| crystal | theory | remark | work of separation (WoS) [J m⁻²] |
|---|---|---|---|
| MoO₃(100) on top of Ca₄P₂O(001) | ML-r²SCAN+rVV10 | this method failed a lab check | 1.09 |
| HfTe₂(0001) on top of K₂S₃(010), lattice match 3 | ML-r²SCAN+rVV10 | this method failed a lab check | 0.33 |
| Hf(101̄1) on top of InGaAs₂(100) [zincblende (110)] | ML-r²SCAN+rVV10 | this method failed a lab check | 2.64 |
| PrBr₃(101̄0) on top of InP(111)B | ML-r²SCAN+rVV10 | this method failed a lab check | 0.27 |
| I41md NbAs(101) on R-3c LaAlO3(01-12) | ML-r²SCAN+rVV10 | this method failed a lab check | 1.53 |
| Bi₃Se₄(0001) on top of ErAs(100) | ML-r²SCAN+rVV10 | this method failed a lab check | 0.57 |
| Bi₂Se₃(0001) on top of hexagonal CdSe(0001)A | ML-r²SCAN+rVV10 | this method failed a lab check | 0.32 |
| Pt₂B(101̄0) on top of cubic HfO₂(111) | ML-r²SCAN+rVV10 | this method failed a lab check | 1.29 |
| P-421m BaTe3(001) on Pnma Sr3GeO(010) | ML-r²SCAN+rVV10 | this method failed a lab check | 1.26 |
| P6222 CrSi2(10-10) on P-3m1 ZrS2(0001) | ML-r²SCAN+rVV10 | this method failed a lab check | 1.34 |
| Ta₂Si(112) on top of Bi₄Ge₃O₁₂(110) | ML-r²SCAN+rVV10 | this method failed a lab check | 3.16 |
| Sn(110) on top of Ca₃AsN(100) | ML-r²SCAN+rVV10 | this method failed a lab check | 1.35 |
| Ni₃S₂(101̄1) on top of cubic CdSe(110) | ML-r²SCAN+rVV10 | this method failed a lab check | 0.59 |
| Fe(100) on top of Ca₂Ta₂O₇(100) | ML-r²SCAN+rVV10 | this method failed a lab check | 1.44 |
| I4/mmm CaO2(001) on R-3c LaAlO3(01-12), fit 3 | ML-r²SCAN+rVV10 | this method failed a lab check | 0.98 |
| RbLuO₂(101̄4) on top of AlSb(110) | ML-r²SCAN+rVV10 | this method failed a lab check | 0.67 |